Surrogate-model predictions

Q: What does ML-estimated r2SCAN+rVV10 give for P21/c Pt5Se4(001) on Im-3m Mo(100)?
A: The ideal work of separation (W$_{sep}$) is 3.03 J m⁻².

Q: What does ML-estimated r2SCAN+rVV10 give for Be(0001) on Ti-ended Ti2SnC(0001) (211 MAX structure) (remark: this method has passed no lab check, and failed one on pairs that react)?
A: The separation work is 4.22 J m⁻².

Task: estimate the ML-estimated r2SCAN+rVV10 result for hexagonal Zr(0001) on cubic LuMg(100).
Answer: ideal work of separation (W$_{sep}$) 2.73 J m⁻²

Q: What does ML-estimated r2SCAN+rVV10 give for Pm-3m TaIr3(110) on P4/mmm MnPt(001)?
A: The ideal work of separation (W$_{sep}$) is 5.36 J m⁻².

Task: estimate the ML-estimated r2SCAN+rVV10 result for Ce(001) deposited on Pd-terminated PdCoO$_{2}$(0001) (remark: this method has passed no lab check, and failed one on pairs that react).
Answer: separation work 4.87 J m⁻²

Task: estimate the ML-estimated r2SCAN+rVV10 result for fcc Pt(111) on cubic GaAs(111)B (remark: this method failed a lab check: work of separation).
Answer: ideal work of separation (W$_{sep}$) 2.5 J m⁻²

Q: What does ML-estimated r2SCAN+rVV10 give for Ag(001) deposited on YF$_{3}$(111) (remark: this method failed a lab check: a work of adhesion's change between two substrates)?
A: The separation work is 0.48 J m⁻².

Q: What does ML-estimated r2SCAN+rVV10 give for cubic AlSb(110) on hexagonal WSe$_{2}$(0001)?
A: The ideal work of separation (W$_{sep}$) is 0.21 J m⁻².

Q: What does ML-estimated r2SCAN+rVV10 give for MoSi2-type TaNi$_{2}$(001) on hexagonal YCu$_{5}$(10$\bar{1}$0)?
A: The ideal work of separation (W$_{sep}$) is 3.78 J m⁻².

Q: What does ML-estimated r2SCAN+rVV10 give for fcc Co(100) on hexagonal YCu$_{5}$(0001)?
A: The ideal work of separation (W$_{sep}$) is 3.87 J m⁻².

Q: What does ML-estimated r2SCAN+rVV10 give for rhombohedral LaCuO$_{3}$(01$\bar{1}$2) on tetragonal Mo$_{2}$B(001)?
A: The ideal work of separation (W$_{sep}$) is 6.65 J m⁻².

Q: What does ML-estimated r2SCAN+rVV10 give for orthorhombic Ag$_{3}$PS$_{4}$(100) on trirutile MgSb$_{2}$O$_{6}$(001)?
A: The ideal work of separation (W$_{sep}$) is 0.76 J m⁻².